Formula  Symmetry  Functional  Result
Fe2Y2Ga  R-3m  ML-r2SCAN  spin polarisation at Fermi level -8 %
BiAs$_2$S$_4$  P1  ML-r2SCAN and r2SCAN+rVV10  highest polar longitudinal frequency 397 cm-1
Sr2AsAt  R-3m  ML-r2SCAN+rVV10 shifted to the HSE06 gap  refractive index at 589 nm (along c) 2.78
Bi$_4$Fe$_6$O$_{19}$  I23  ML-r2SCAN+U  spin polarisation of current 26 %